HfNiSb (P-4m2) was studied in ML-r²SCAN, where its shear modulus of elasticity equals 61 GPa.
SiCl2 (C2/c) was studied in ML-r2SCAN and r2SCAN+rVV10, where its ε_s equals 4.73.
Ti(0001) on Zr-ended CaZrO3(010) (orthorhombic perovskite structure) was studied in ML-r2SCAN+rVV10 with HSE06 band edges, where its Φ_Bn equals 1.28 eV.
Cr in Ni at 800 K was studied in ML-r²SCAN, where its Gibbs free energy of grain boundary segregation equals -0.18 eV.
Within an ML model of the study of adsorption in HSE06+D4 (starting from r2SCAN+rVV10's structures), a (10-10) slab of LiTi9Ta4NS25 (P3) is found to have an E_ads(S) from HSE06+D4 of -0.94 eV.
the cubic CaS(100)/trigonal Cs2PtC2(10-10) heterointerface was studied in ML-r2SCAN+rVV10 with HSE06 band edges, where its VBO (CaS relative to Cs2PtC2) equals -3.12 eV.
NbFeNi4Ir2 (Pc) was studied in ML-r2SCAN+rVV10, where its shear modulus of elasticity equals 98 GPa.
rhombohedral RbIO3(11-20) covered by orthorhombic LaGaO3(001) was studied in ML-r2SCAN+rVV10 (remark: this method failed a lab check), where its work of separation W_sep equals 0.94 J/m^2.
Within ML-PBEsol, ThFe7 (Im-3m) is found to have a bulk resistivity at room temperature of 28.1 μΩ-cm.
Within ML-r²SCAN, Y3Ga3H2O10 (P21) is found to have an ion-clamped dielectric constant (r²SCAN) of 3.69.
A (103) slab of NaBeFeAs2 (I-4m2) was studied in ML-r2SCAN+rVV10, where its γ_surf equals 0.66 J/m^2.
Within ML-r²SCAN, NbMnRu2 (Fm-3m) is found to have a B_0 of 229 GPa.